Machine-learning estimates for real and hypothetical materials (not simulated directly)

We ran ML-r²SCAN on ZnCrC2 (Pna2_1, orthorhombic) and found that its Debye temperature of the mean phonon frequency is 809 K.

We ran ML-r²SCAN on Na4Ag3Bi3O8 (Fmmm, orthorhombic) and found that its Debye temperature of the mean phonon frequency is 458 K.

We ran ML-r²SCAN on ordered Cd0.5Zn0.5Se (P-4m2, tetragonal) and found that its Debye temperature of the mean phonon frequency is 262 K.

We ran ML-r²SCAN on EuHCl (P4/nmm, tetragonal) and found that its Debye temperature of the mean phonon frequency is 721 K.

When TiP2O7 (P2_1/c, monoclinic) is calculated with ML-r²SCAN, the Debye temperature of the mean phonon frequency is 1011 K.

We ran ML-r²SCAN on MgTiO3 (C2/c, monoclinic) and found that its Debye temperature of the mean phonon frequency is 780 K.

When AlF3 (Cmcm, orthorhombic) is calculated with ML-r²SCAN, the Debye temperature of the mean phonon frequency is 743 K.

We ran ML-r2SCAN+U on Y2Tl2S7 (P-1, triclinic) and found that its Debye temperature of the mean phonon frequency is 336 K.

We ran ML-r²SCAN on Nd2Cu(SO4)2(WO3)2 (P-1) and found that its Debye temperature of the mean phonon frequency is 817 K.

When Ba2SrCaSeS3 (P2/m) is calculated with ML-r2SCAN+rVV10, the Debye temperature of the mean phonon frequency is 279 K.

We ran ML-r2SCAN+U on Zr3Tl3Sb2AsO18 (P42nm) and found that its Debye temperature of the mean phonon frequency is 676 K.

We ran ML-r²SCAN on Si17O6N14 (P2_1, monoclinic) and found that its Debye temperature of the mean phonon frequency is 1105 K.

We ran ML-r2SCAN+rVV10 on PI3 (R-3, rhombohedral) and found that its Debye temperature of the mean phonon frequency is 223 K.

When Ba2CeF6 (Immm, orthorhombic) is calculated with ML-r²SCAN, the Debye temperature of the mean phonon frequency is 352 K.

When BeLaP (C2/m) is calculated with ML-r²SCAN, the Debye temperature of the mean phonon frequency is 502 K.

When CdInIO6 (P-31c, trigonal) is calculated with ML-r²SCAN, the Debye temperature of the mean phonon frequency is 706 K.